Output of a DFT surrogate (not simulated directly)

ML-r²SCAN+rVV10, from the Fermi surface gives triclinic AuSnF₃ (P-1) a mean plasma frequency of 2.45 eV.
ML-r2SCAN gives monoclinic Te₃Ir₄B₂ (C2/m) a plasma frequency of 3.02 eV.
ML-r2SCAN gives tetragonal Mg₂Pd₂As (P4/mbm) a plasma frequency of 5.27 eV.
ML-r2SCAN gives LaZrNa2 (P4/mmm) a plasma frequency of 2.92 eV.
ML-r2SCAN predicts that Cu5AgZn6 (P-1) has a plasma frequency of 8.50 eV.
ML-r2SCAN predicts that Ba3Al11GaAg4 (C2/m) has a plasma frequency of 3.58 eV.
ML-r2SCAN gives orthorhombic Y₂AlRh₂ (Immm) a plasma frequency of 3.98 eV.
ML-r²SCAN+rVV10 predicts that orthorhombic Zr₃AlN (Cmcm) has a plasma frequency of 3.86 eV.
ML-r2SCAN predicts that hexagonal Sc₃IrGa₅ (P-62m) has a plasma frequency of 3.14 eV.
ML-r2SCAN predicts that tetragonal TiMoIn₂ (P4/mmm) has a plasma frequency of 3.55 eV.
ML-r2SCAN predicts that monoclinic La₆CAs₂ (P2₁/c) has a plasma frequency of 1.40 eV.
ML-r2SCAN predicts that Sr2NiGa5Si (Pmma) has a plasma frequency of 3.59 eV.